ML-r2SCAN gives In4Te7Se3 (space group P-42c) a Young modulus of 27.7 GPa. ML-PBEsol gives Co5Ga (space group P-62m) a Young modulus of 225 GPa. ML-r2SCAN predicts that tetragonal K$_{2}$MgO$_{4}$Sn (space group I$\bar{4}$) has a Young modulus of 55 GPa. ML-r2SCAN+U predicts that orthorhombic F$_{6}$MgMoRb (space group Fmm2) has a Young modulus of 48.2 GPa. ML-r2SCAN gives rhombohedral C$_{3}$MoW$_{2}$ (space group R$\bar{3}$m) a Young modulus of 593 GPa. ML-r2SCAN gives orthorhombic CoTiW (space group Imma) a Young modulus of 260 GPa. ML-r2SCAN gives tetragonal LiNbPd$_{6}$ (space group P4/mmm) a Young modulus of 181 GPa. ML-r2SCAN+rVV10 gives Ag2YInS4 (space group Pmn21) a Young modulus of 32.8 GPa. ML-r2SCAN predicts that rhombohedral AlCo$_{2}$Zr (space group R$\bar{3}$m) has a Young modulus of 194 GPa. ML-r2SCAN gives hexagonal AsC$_{4}$Ti$_{5}$ (space group P6$_{3}$/mmc) a Young modulus of 318 GPa. ML-r2SCAN+rVV10 predicts that monoclinic CaNaO$_{9}$P$_{3}$ (space group Pm) has a Young modulus of 75 GPa. ML-r2SCAN gives RbAu4Cd8 (space group C2221) a Young modulus of 53 GPa. ML-r2SCAN gives orthorhombic ordered Si$_{0.25}$Ge$_{0.75}$IrO$_{4}$ (space group Cmmm) a Young modulus of 340 GPa. ML-r2SCAN+U gives monoclinic La$_{7}$Mn$_{9}$O$_{28}$ (space group Pm) a Young modulus of 239 GPa. ML-r2SCAN predicts that CsPd2Si2 (space group I4/mmm) has a Young modulus of 42.2 GPa. ML-LDA gives orthorhombic InLaPt$_{2}$ (space group Amm2) a Young modulus of 100 GPa.